None of the values below was calculated or measured; each is a machine-learned estimate of what the named method would yield. Some random noise has been added.

For reference, the estimated r²SCAN best-site segregation energy for an interstitial Nb atom at the interface of YGe on Si(111) (remark: an idealized interface) is -1.4 eV.
Within the estimated HSE approximation, the binding energy (positive if they attract) (between neutral defects) for Nb on Si's site next to Ru on Si's site in zinc-blende SiGe (F-43m, an ordered alloy) takes the value about 1.23 eV.
Next is a vacant site bordered by four Al in substitutional positions in silicon, where estimated HSE puts the total association energy (energy released when the vacancy and all dopants come together, all species neutral) at 4.82 eV.
For Au(111) on Pt-terminated PtCoO2(0001) (delafossite structure) with Si at 0.86 monolayer coverage trapped beneath the film (remark: this method has passed no lab check, and failed one on pairs that react), estimated r2SCAN+rVV10 gives the interfacial work of separation (both surfaces relaxed, impurity retained by the one that binds it more strongly) as about 2.2 J/m2.
